Estimates from a network trained on simulations for real and hypothetical materials (not calculations).

compound & functional & remark & result \\
\hline
a-Si$_{27.8}$Al$_{4.8}$Ta$_{4}$O$_{44.4}$N$_{19}$ & ML-HSE06 & a learned potential made the glass & estimated band gap E$_{g}$ including band-tail states 3.69 eV \\
amorphous Si67Cr33 oxynitride with 27% N & ML-HSE06 & a learned potential made the glass & estimated band gap E$_{g}$ including band-tail states 3.41 eV \\
amorphous Si60Ta37Al3 oxide & ML-HSE06 & a learned potential made the glass & estimated band gap E$_{g}$ including band-tail states 5.12 eV \\
amorphous silicon-arsenic-antimony-selenium (26 at.% Si, 28 at.% As, 17 at.% Sb and 29 at.% Se) & ML-r²SCAN+D3 & a learned potential made the glass & estimated electronic gap not counting tail states 1.46 eV \\
amorphous gallium-tellurium (14 at.% Ga and 86 at.% Te) & ML-r²SCAN+D3 & a learned potential made the glass & estimated electronic gap not counting tail states 0.88 eV \\
amorphous germanium-arsenic-sulfur (8 at.% Ge, 11 at.% As and 81 at.% S) & ML-HSE06 & a learned potential made the glass & estimated electronic gap not counting tail states 3.06 eV \\
amorphous Y43Al43Ta8Si6 oxide & ML-HSE06 & a learned potential made the glass & estimated band gap E$_{g}$ including band-tail states 5.28 eV \\
amorphous germanium-silicon-arsenic-tellurium-selenium (15 at.% Ge, 8 at.% Si, 30 at.% As, 8 at.% Te and 39 at.% Se) & ML-r²SCAN+D3 & a learned potential made the glass & estimated electronic gap not counting tail states 1.49 eV \\
a-Si$_{16.8}$Ta$_{15.4}$Y$_{2.1}$O$_{46.7}$N$_{19.1}$ & ML-r2SCAN & a learned potential made the glass & estimated band gap E$_{g}$ including band-tail states 2.60 eV \\
amorphous As36Se64 & ML-HSE06 & a learned potential made the glass & estimated electronic gap not counting tail states 2.19 eV \\
amorphous Al55As25Y20 oxide & ML-HSE06 & a learned potential made the glass & estimated band gap E$_{g}$ including band-tail states 5.03 eV \\
a-Si$_{22.7}$Sc$_{7.5}$Ti$_{7.1}$O$_{46.4}$N$_{16.3}$ & ML-r2SCAN & a learned potential made the glass & estimated band gap E$_{g}$ including band-tail states 2.26 eV \\
a-Al-Si-La-O (cation ratio Al:Si:La = 56:32:12) & ML-HSE06 & a learned potential made the glass & estimated band gap E$_{g}$ including band-tail states 5.53 eV \\
a-Si$_{27.3}$Ti$_{10.1}$O$_{38.2}$N$_{24.4}$ & ML-HSE06 & a learned potential made the glass & estimated band gap E$_{g}$ including band-tail states 2.97 eV \\
amorphous As21Sb20S59 & ML-HSE06 & a learned potential made the glass & estimated electronic gap not counting tail states 2.43 eV \\
a-Y-Si-Ti-O (cation ratio Y:Si:Ti = 51:45:4) & ML-r2SCAN & a learned potential made the glass & estimated band gap E$_{g}$ including band-tail states 3.85 eV \\